Compound; Theory; Remark; Schottky barrier to the conduction band [eV]
RhTe2/ML GaS junction; ML-r2SCAN+rVV10 with HSE06 band edges; this method failed a lab check; 1.34
ZrSiS/ML GaSe junction; ML-r2SCAN+rVV10 with HSE06 band edges; this method failed a lab check; 1.49
Ni(100)/ML InSe junction; ML-r2SCAN+rVV10 with HSE06 band edges; this method failed a lab check; 0.58
Sn(100)/ML ZrSe3 junction; ML-r2SCAN+rVV10 with HSE06 band edges; this method failed a lab check; 0.41
Sb(01-12)/ML WSi2N4 junction; ML-r2SCAN+rVV10 with HSE06 band edges; this method failed a lab check; 1.11
monolayer PtS2 on FeSe2; ML-r2SCAN+rVV10 with HSE06 band edges; this method failed a lab check; 0.84
RuO2(110)/ML MoSe2 junction; ML-r2SCAN+rVV10 with HSE06 band edges; this method failed a lab check; 1.40
Ir(100)/ML SnO junction; ML-r2SCAN+rVV10 with HSE06 band edges; this method failed a lab check; 2.09
monolayer WSe2 on In(101); ML-r2SCAN+rVV10 with HSE06 band edges; this method failed a lab check; 0.52
monolayer ZrNCl on Hf(0001); ML-r2SCAN+rVV10 with HSE06 band edges; this method failed a lab check; -0.25
RhTe2/ML MoS2 junction; ML-r2SCAN+rVV10 with HSE06 band edges; this method failed a lab check; 0.81
Tl(0001)/ML ZrSe2 junction; ML-r2SCAN+rVV10 with HSE06 band edges; this method failed a lab check; 0.21